# Surrogate-model predictions for possibly hypothetical materials (not calculations)

P-3m1 SrMg2Sb2(0001) on Cmcm Sr3Sn2O7(100), fit 2 was studied in ML-r2SCAN+rVV10 with HSE06 band edges, where its valence band offset ΔE_v (positive if lower in the substrate) equals 3.56 eV.

a tetragonal Pb2ZrTiO6(110) [perovskite (100)]/cubic SrZrO3(100) junction was studied in ML-r2SCAN+rVV10 with HSE06 band edges, where its valence band offset ΔE_v (positive if lower in the substrate) equals 0.69 eV.

a monoclinic AlNbO4(001)/cubic BeSe(110) junction was studied in ML-r2SCAN+rVV10 with HSE06 band edges, where its valence band offset ΔE_v (positive if lower in the substrate) equals -3.20 eV.

Within ML-r2SCAN+rVV10 with HSE06 band edges, an orthorhombic Sb2Se3(100)/tetragonal SnO2(110) junction is found to have a valence band offset ΔE_v (positive if lower in the substrate) of 2.58 eV.

Pm-3m BaZrO3(100) on Pm-3m Ca3SnO(110) was studied in ML-r2SCAN+rVV10 with HSE06 band edges, where its valence band offset ΔE_v (positive if lower in the substrate) equals -4.87 eV.

Within ML-r2SCAN+rVV10 with HSE06 band edges, a rhombohedral LaAlO3(01-12)/rhombohedral CdCl2(0001) junction is found to have a valence band offset ΔE_v (positive if lower in the substrate) of 3.12 eV.

a cubic CdF2(111)/orthorhombic LaYO3(110) junction was studied in ML-r2SCAN+rVV10 with HSE06 band edges, where its valence band offset ΔE_v (positive if lower in the substrate) equals -2.76 eV.

Within ML-r2SCAN+rVV10 with HSE06 band edges, a tetragonal HfSiO4(100)/cubic BaO(100) junction, coincidence cell 2 is found to have a valence band offset ΔE_v (positive if lower in the substrate) of -2.84 eV.

Within ML-r2SCAN+rVV10 with HSE06 band edges, a tetragonal SrO2(001)/4H SiC(10-10) junction is found to have a valence band offset ΔE_v (positive if lower in the substrate) of -0.26 eV.

Within ML-r2SCAN+rVV10 with HSE06 band edges, Cmce BaSiN2(010) on Pm-3m LaAlO3(100) is found to have a valence band offset ΔE_v (positive if lower in the substrate) of 2.35 eV.

Within ML-r2SCAN+rVV10 with HSE06 band edges, P-4m2 InGaP2(100) [zincblende (110)] on Fm-3m BaSe(100) is found to have a valence band offset ΔE_v (positive if lower in the substrate) of 0.72 eV.

Within ML-r2SCAN+rVV10 with HSE06 band edges, a rhombohedral GeSb2Te4(0001)/orthorhombic CsPbBr3(010) junction is found to have a valence band offset ΔE_v (positive if lower in the substrate) of 0.87 eV.

Within ML-r2SCAN+rVV10 with HSE06 band edges, a tetragonal SnO2(101)/cubic Xe(111) junction is found to have a valence band offset ΔE_v (positive if lower in the substrate) of -0.24 eV.

I4/mmm Rb2HgO2(001) on Cmc21 Cs2S3(110) was studied in ML-r2SCAN+rVV10 with HSE06 band edges, where its valence band offset ΔE_v (positive if lower in the substrate) equals -0.36 eV.

a cubic CuCl(100)/tetragonal AlInP2(100) [zincblende (110)] junction was studied in ML-r2SCAN+rVV10 with HSE06 band edges, where its valence band offset ΔE_v (positive if lower in the substrate) equals -0.13 eV.

Within ML-r2SCAN+rVV10 with HSE06 band edges, a cubic Na2Se(110)/tetragonal Ca4As2O(001) junction, coincidence cell 2 is found to have a valence band offset ΔE_v (positive if lower in the substrate) of -1.59 eV.

a rhombohedral GeTe(11-20)/rhombohedral Ba2PCl(01-12) junction was studied in ML-r2SCAN+rVV10 with HSE06 band edges, where its valence band offset ΔE_v (positive if lower in the substrate) equals 0.43 eV.

F-43m YNiBi(110) on R-3m Ba3V2O8(01-12) was studied in ML-r2SCAN+rVV10 with HSE06 band edges, where its valence band offset ΔE_v (positive if lower in the substrate) equals 4.65 eV.

P63/mmc TlInS2(0001) on P63mc ZnO(11-20) was studied in ML-r2SCAN+rVV10 with HSE06 band edges, where its valence band offset ΔE_v (positive if lower in the substrate) equals 2.07 eV.

Fm-3m NaBr(100) on Immm LiC(101), fit 2 was studied in ML-r2SCAN+rVV10 with HSE06 band edges, where its valence band offset ΔE_v (positive if lower in the substrate) equals -0.26 eV.

Within ML-r2SCAN+rVV10 with HSE06 band edges, Cc Cu2GeS3(010) on P21/c Ba2Bi2O5(100) is found to have a valence band offset ΔE_v (positive if lower in the substrate) of 1.34 eV.

Within ML-r2SCAN+rVV10 with HSE06 band edges, a tetragonal NdOCl(001)/cubic BAs(100) junction (remark: 4f levels left out) is found to have a valence band offset ΔE_v (positive if lower in the substrate) of -2.53 eV.

Within ML-r2SCAN+rVV10 with HSE06 band edges, I41/amd TiO2(112) on C2/m MnPS3(001) is found to have a valence band offset ΔE_v (positive if lower in the substrate) of -1.86 eV.

a cubic NaBr(110)/rhombohedral InSe(0001) junction was studied in ML-r2SCAN+rVV10 with HSE06 band edges, where its valence band offset ΔE_v (positive if lower in the substrate) equals -1.26 eV.